Estimates, from a fitted model

Re: ML-estimated enthalpy of formation of GaH₁₉K₁₀Mn₃
It's -0.25 eV per atom.

Re: ML-estimated enthalpy of formation of Ba₂LiO
It's -1.42 eV per atom.